Estimates, from a fitted model

# ML-estimated stiffness coefficient C11 [GPa]; ML-estimated formation energy [eV/atom]; ML-estimated θ_D [K]; ML-estimated hardness [gigapascals]
Ti₀.₉₂I₀.₀₈C₀.₉₁ = 440 -0.9 789 26.4
W₅Ag₂Ta₄ = 366 0.05 294 6.5
cubic Zr₀.₀₄Nb₀.₉₆C₀.₉₄ (Fm3̄m) = 653 -0.73 768 20.2
Zn₄CeSb₁₂ = 89 -0.25 221 2.84
Tm₄Na₆S₉ = 94 -2.0 309 1.97
Tb2Se3 = 116 -2.1 239 2.87
In₅Al₂As₅P₂ = 106 -0.41 286 4.45
CdSc₂Gd₂S₇ = 111 -2.0 290 3.30
HgCaF₄ = 151 -2.9 275 1.58
Ni₀.₂₅Mg₀.₇₅F₂ = 159 -3.4 603 4.52
Cr₁₅NbSi₁₁ = 346 -0.33 653 11.6
In₂NbO₃ = 117 -1.9 266 4.36
Pt₀.₉₅Ir₀.₀₅ = 347 0.06 232 0.87
Ce₅B₂Si = 79 -0.45 209 3.55
Cu₂NiRb₂I₂Br₆ = 24.7 -1.0 129 1.05
K0.4Na0.6CdF3 = 108 -2.6 317 1.40
Cd₇Sr₂ClF₁₇ = 134 -2.8 304 1.73
Ti0.2Mo0.8 = 373 -0.11 426 5.6
Sm0.8La0.2 = 57 -0.04 158 0.62
cubic Al₀.₈Co₆.₃₂V₀.₇₀₄P₀.₁₇₆ (Pm3̄m) = 234 -0.16 445 4.36
Co₂.₃₈Sc₀.₆₂SbO₆ = 270 -1.9 514 8.9
Ba₂O₆PTb = 234 -3.4 439 8.3
Pd₄AlGd = 189 -0.9 277 4.94
Mn₀.₄Cd₀.₆N = 213 -0.03 370 6.1